Machine-learning estimates for possibly hypothetical materials.

[ML-r2SCAN+rVV10] 1L-antimonene/TiC(100): ideal work of separation (unrelaxed) = 0.60 J/m2
[ML-HSE06 hybrid DFT] K₃SbSe₄ [I-43m, #217], Se interstitial (remark: further charges may be stable): charge-state transition level (+/0) referenced to the VBM = 0.45 eV
[ML-r2SCAN meta-GGA] VCd₄Ni₃Sb₄Se₁₂ [P4, #75]: ΔE_f = -0.45 eV/atom
[ML-r2SCAN meta-GGA] TaNb4S4 [P-3]: bulk modulus B = 145 GPa